Note: every value here is a machine-learned estimate of the named method's result; none was calculated or measured. Some random noise has been added.

Estimated pair binding energy (neutral charge states, negative if unbound) for Ba occupying one Mo site as a nearest neighbour of an added B atom on top of the layer in monolayer MoSe2 (ML-estimated HSE06): about 1.8 eV.
The entry for a film of Bi(0001) on corundum-type Al2O3(0001) with Cl at a coverage of 2.29 ML at the interface (remark: not checked against measurements) records the ML-estimated r2SCAN work of separation (relaxed separated slabs minus the joined interface, per unit area, with the impurity on its preferred side) as 0.7 J/m².
The ML-estimated HSE06 number for the pair binding energy (neutral charge states, negative if unbound) of the nearest-neighbour pair of the W monovacancy and the Cr_W substitutional defect in bulk 2H-WS2 is 0.1 eV.
We report the ML-estimated r2SCAN segregation energy for P at a site normally held by Si at the interface that Si(110) forms with RhO2 (remark: an idealized interface) as -0.5 eV.
Turning to an interstitial Zr atom at the interface of Sr on Si(110) (remark: an idealized interface), the ML-estimated r2SCAN energy of segregation (dopant at the optimal interface site minus dopant in the semiconductor) amounts to -2.2 eV.
For the Ta_i defect as a nearest neighbour of Bi at a site normally held by S in ZnS, ML-estimated HSE06 gives the pair binding energy (energy of the isolated neutral defects minus that of the neutral pair) as 3.7 eV.
The relaxed work of separation (impurity left on the energetically preferred surface) obtained with ML-estimated r2SCAN for the Rh(111)/Sr-ended orthorhombic perovskite-type SrHfO3(101) stack with B at 9.0 atoms per nm² between the layers (remark: not checked against measurements) is about 2.1 J/m2.
At the ML-estimated r2SCAN+rVV10 level, the interfacial work of separation for the W(110)/C-ended W2C(110) (ζ-Fe2N structure) interface after the addition of 4.4 atoms/nm² of H (remark: this method has passed no lab check, and failed one on pairs that react) is 3.77 J/m2.
ML-estimated r2SCAN | Ti at an interstitial site at the junction of Ru2Si and Ge(111) (remark: an idealized interface) | best-site segregation energy (interface minus semiconductor interior) | -3.4 eV
The table lists the ML-estimated r2SCAN interfacial work of separation (both surfaces relaxed, impurity retained by the one that binds it more strongly) for In(101) on Ti-ended Ti5Si3(0001) (Mn5Si3 structure) with B at an areal density of 8.4 nm^-2 where the two meet (remark: not checked against measurements) as 1.5 J/m2.
[ML-estimated HSE06] The neutral-pair binding energy for one vanadium atom in place of a host W atom adjacent to the Li_W substitutional defect in monolayer WSe2 is 1.0 eV.
The ML-estimated HSE06 prediction for the neutral binding energy (referenced to the two isolated neutral defects, positive if pairing is favoured) of SiGe with the Hf-on-Ge substitution sitting right next to Al occupying one Si site is 0.1 eV.
According to ML-estimated r2SCAN+rVV10, the separation energy per unit area (after relaxation, impurity kept on the side that minimizes the energy) for the Sn(100)/GaN(10-10) (wurtzite structure) interface after the addition of Zr impurities at 7.0e14 cm⁻² (remark: this method failed its lab check) equals about 2.1 J/m2.
The ML-estimated r2SCAN result for the work of separation (relaxed separated slabs minus the joined interface, per unit area, with the impurity on its preferred side) of the Cu(111)/TaN-ended TaN(11-21) (ε-TaN structure) interface with S at a coverage of 0.42 ML (remark: not checked against measurements) is 1.2 J/m².
Evaluating the segregation energy for a substitutional Te atom at the boundary between SiGe(001) and a film of V3Ge (remark: an idealized interface) with ML-estimated r2SCAN gives -2.57 eV.
[ML-estimated r2SCAN+rVV10] The relaxed work of separation (impurity left on the energetically preferred surface) for a film of Sn(100) on fluorite-type CaF2(111) with 7.9 atoms/nm² of B at the interface (remark: this method failed a lab check: a work of adhesion's change between two substrates) is 0.4 J/m2.
